- a-In$_{0.81}$B$_{0.19}$O$_{0.75}$N$_{0.5}$: ML-r2SCAN with HSE06's shift (remark: a learned potential made the glass; this method failed a lab check) estimated Tauc gap energy E$_T$ 1.92 eV
- RhPO$_4$ (space group Cmcm): ML-r2SCAN+U modulus of rigidity (G) 76 GPa
- Ba$_2$Al$_2$O$_5$ (space group Imma), sulfur incorporated on the aluminum sublattice (SAl): ML-DD-RSH-CAM (remark: further charges may be stable) ε(0/1−) − E$_v$ 2.90 eV
- tetragonal ZnP$_2$(001)/hexagonal MoSe$_2$(0001), lattice match 2: ML-r2SCAN+rVV10 with HSE06 band edges band offset VBM(ZnP$_2$) − VBM(MoSe$_2$) 0.13 eV
- Co$_{21}$As$_2$B$_6$ (space group Fm$\bar{3}$m): ML-DFT (r2SCAN) modulus of rigidity (G) 94 GPa
- Cs$_2$Cd$_3$Ga$_6$Te$_{13}$ (space group Ibam): ML-r2SCAN+rVV10 electron band mass 0.36 m0
- HfPd$_2$Ag$_2$ (space group Cmmm): ML-DFT (r2SCAN) bulk modulus 141 GPa
- C5H4FNO2 (space group P21/c): ML-r2SCAN+rVV10 heat of formation -0.46 eV per atom